Machine-learning estimates, not calculations

At the estimated r2SCAN+rVV10 level, Pnma Pt2Ge3(100) on R-3c Ni3C(10-14) shows a work of separation of 3.81 J/m². At the estimated r2SCAN+rVV10 level, cubic Nb(100) covered by cubic LaMg(110) shows a work of separation of 2.69 J/m². At the estimated r2SCAN+rVV10 level, cubic Li2Se(110) covered by orthorhombic K2PtS2(011) shows a work of separation of 0.33 J/m². According to estimated r2SCAN+rVV10, the Ti-terminated Ti2AlN(0001)–CoAl(110) interface (remark: this method has passed no lab check, and failed one on pairs that react) has a work of separation of 5.04 J/m². At the estimated r2SCAN+rVV10 level, orthorhombic PtGe(001) covered by cubic NbIr3(100) shows a work of separation of 3.71 J/m². According to estimated r2SCAN+rVV10, cubic RbCl(100) covered by cubic Ag(110) (remark: this method failed a lab check: work of separation) has a work of separation of 0.35 J/m². At the estimated r2SCAN+rVV10 level, orthorhombic SiB3(010) covered by cubic GaSb(110) shows a work of separation of 1.76 J/m². At the estimated r2SCAN+rVV10 level, tetragonal GeO2(101) covered by hexagonal GaN(10-10) shows a work of separation of 1 J/m².